Compound & Theory & Remark & Formation energy per atom [eV/atom] \\
\hline
Ta59Ni29La12 glass & ML-r2SCAN & a learned potential made the glass & 0.1 \\
43Na2O–42Lu2O3–15B2O3 glass (mol%) & ML-r2SCAN+rVV10 & a learned potential made the glass & -2.9 \\
amorphous Zr48Al27Ti25 oxide & ML-r2SCAN+rVV10 & a learned potential made the glass & -3.5 \\
90.1SrO–6B2O3–3.8La2O3 glass (mol%) & ML-r2SCAN+rVV10 & a learned potential made the glass & -3.0 \\
52.3In2O3–18Ga2O3–9.9Al2O3–19.8GeO2 glass (mol%) & ML-r2SCAN+rVV10 & a learned potential made the glass & -2.0 \\
58.3ZnO–14.3Al2O3–27.4WO3 glass (mol%) & ML-r2SCAN+rVV10 & a learned potential made the glass & -2.2 \\
61.4HfO2–20.5Al2O3–18.1GeO2 glass (mol%) & ML-r2SCAN+rVV10 & a learned potential made the glass & -3.3 \\
75.8TeO2–24.2Ta2O5 glass (mol%) & ML-r2SCAN+rVV10 & a learned potential made the glass & -1.9 \\
Te0.6Al0.4O0.919N0.587 glass & ML-r2SCAN+rVV10 & a learned potential made the glass & -1.3 \\
Y0.86Ba0.14O0.453N0.652 glass & ML-r2SCAN+rVV10 & a learned potential made the glass & -2.3 \\
77Al2O3–23La2O3 glass (mol%) & ML-r2SCAN+rVV10 & a learned potential made the glass & -3.4 \\
Ge38S51Se11 glass & ML-r2SCAN+rVV10 & a learned potential made the glass & -0.3 \\